Values estimated by a neural network for known or invented materials

At the ML-HSE06 + SOC level, the junction between InAs$_{0.75}$P$_{0.25}$ and InAs, strained to InP (001) shows an estimated energy gap of InAs$_{0.75}$P$_{0.25}$ of 0.57 eV.
At the ML-HSE06 + SOC level, the junction between GaAs$_{0.75}$P$_{0.25}$ and Al$_{0.6875}$Ga$_{0.3125}$P, strained to AlP (001) shows an estimated energy gap of GaAs$_{0.75}$P$_{0.25}$ of 1.70 eV.
According to ML-HSE06 + SOC, In0.5625Ga0.4375As0.3125Sb0.6875/In0.375Al0.625Sb on GaSb(001) has an estimated energy gap of In$_{0.5625}$Ga$_{0.4375}$As$_{0.3125}$Sb$_{0.6875}$ of 0.209 eV.
According to ML-HSE06 + SOC, the junction between Si$_{0.0625}$Ge$_{0.9375}$ and In$_{0.3125}$Ga$_{0.6875}$P, strained to ZnSe (001) has an estimated energy gap of Si$_{0.0625}$Ge$_{0.9375}$ of 0.75 eV.
At the ML-HSE06 + SOC level, the junction between Al$_{0.375}$Ga$_{0.625}$Sb and In$_{0.25}$Al$_{0.75}$As$_{0.25}$Sb$_{0.75}$, strained to In$_{0.25}$Al$_{0.75}$Sb (001) shows an estimated energy gap of Al$_{0.375}$Ga$_{0.625}$Sb of 0.76 eV.
According to ML-HSE06 + SOC, the junction between In$_{0.6875}$Al$_{0.3125}$As and In$_{0.6875}$Al$_{0.1875}$Ga$_{0.125}$As$_{0.5}$P$_{0.5}$, strained to InAs (001) has an estimated energy gap of In$_{0.6875}$Al$_{0.3125}$As of 0.76 eV.
At the ML-HSE06 + SOC level, the junction between Ge$_{0.96875}$Sn$_{0.03125}$ and AlAs, strained to GaAs (001) shows an estimated energy gap of Ge$_{0.96875}$Sn$_{0.03125}$ of 0.61 eV.
At the ML-HSE06 + SOC level, the junction between In$_{0.8125}$Al$_{0.1875}$As$_{0.5}$P$_{0.5}$ and In$_{0.25}$Al$_{0.625}$Ga$_{0.125}$As, strained to InP (001) shows an estimated energy gap of In$_{0.8125}$Al$_{0.1875}$As$_{0.5}$P$_{0.5}$ of 1.25 eV.
According to ML-HSE06 + SOC, the junction between In$_{0.4375}$Ga$_{0.5625}$Sb and In$_{0.0625}$Ga$_{0.9375}$As$_{0.5}$Sb$_{0.5}$, strained to GaAs (001) has an estimated energy gap of In$_{0.4375}$Ga$_{0.5625}$Sb of 0.233 eV.
According to ML-HSE06 + SOC, the junction between Si$_{0.59375}$Ge$_{0.40625}$ and In$_{0.75}$Al$_{0.25}$As$_{0.0625}$P$_{0.9375}$, strained to Ge (001) has an estimated energy gap of Si$_{0.59375}$Ge$_{0.40625}$ of 0.73 eV.
At the ML-HSE06 + SOC level, Hg0.5Mg0.5S/GaAs0.375Sb0.625 on AlAs0.55Sb0.45(001) shows an estimated energy gap of Hg$_{0.5}$Mg$_{0.5}$S of 1.92 eV.
According to ML-HSE06 + SOC, GaAs0.1875P0.8125/In0.125Al0.875As0.9375P0.0625 on In0.9375Ga0.0625P(110) has an estimated energy gap of GaAs$_{0.1875}$P$_{0.8125}$ of 0.80 eV.
According to ML-HSE06 + SOC, the junction between Al$_{0.5}$Ga$_{0.5}$Sb and Al$_{0.4375}$Ga$_{0.5625}$Sb, strained to InAs (001) has an estimated energy gap of Al$_{0.5}$Ga$_{0.5}$Sb of 1.15 eV.
According to ML-HSE06 + SOC, the junction between In$_{0.125}$Al$_{0.1875}$Ga$_{0.6875}$As and In$_{0.1875}$Ga$_{0.8125}$P, strained to GaAs (001) has an estimated energy gap of In$_{0.125}$Al$_{0.1875}$Ga$_{0.6875}$As of 1.38 eV.
According to ML-HSE06 + SOC, the junction between In$_{0.5}$Ga$_{0.5}$As and In$_{0.125}$Al$_{0.625}$Ga$_{0.25}$As$_{0.3125}$Sb$_{0.6875}$, strained to In$_{0.045}$Ga$_{0.955}$As (001) has an estimated energy gap of In$_{0.5}$Ga$_{0.5}$As of 0.76 eV.
According to ML-HSE06 + SOC, the junction between Hg$_{0.375}$Zn$_{0.625}$Te and Cd$_{0.6875}$Mg$_{0.3125}$Te, strained to InAs (001) has an estimated energy gap of Hg$_{0.375}$Zn$_{0.625}$Te of 0.97 eV.